Estimated by a model fitted to DFT

ML-estimated r²SCAN+rVV10 predicts that Ag (110) (Fm3̄m)/Ni₃S₂ (011̄2) (R32) has a work per unit area to separate the interface into two free surfaces of 2.36 J/m2.
ML-estimated r²SCAN+rVV10 gives KLaS₂ (101̄4) (R3̄m)/TlCl (100) (Pm3̄m) a work per unit area to separate the interface into two free surfaces of 0.3 J/m2.
ML-estimated r²SCAN+rVV10 predicts that Gd₂BiO₂ (103) (I4/mmm)/RbLaO₂ (101̄4) (R3̄m) (remark: this method failed a lab check: work of separation) has a work per unit area to separate the interface into two free surfaces of 0.93 J/m2.
ML-estimated r²SCAN+rVV10 gives Pd₂Si (101̄0) (P6̄2m)/Y₂BiO₂ (101) (I4/mmm) a work per unit area to separate the interface into two free surfaces of 1.45 J/m2.
ML-estimated r²SCAN+rVV10 gives Mo₅Si₃ (110) (I4/mcm)/BaF₂ (110) (Fm3̄m) (remark: this method failed a lab check: work of separation) a work per unit area to separate the interface into two free surfaces of 0.75 J/m2.
ML-estimated r²SCAN+rVV10 predicts that Pnna GeAsSe(001) on Fm-3m CsH(100) has a work per unit area to separate the interface into two free surfaces of 0.3 J/m2.
ML-estimated r²SCAN+rVV10 predicts that Ba₂Nb₅O₉ (001) (P4/mmm)/ThSe (100) (Fm3̄m) has a work per unit area to separate the interface into two free surfaces of 2.09 J/m2.
ML-estimated r²SCAN+rVV10 predicts that PdCu₃ (111) (Pm3̄m)/Ta₂Si (112) (I4/mcm) has a work per unit area to separate the interface into two free surfaces of 3.92 J/m2.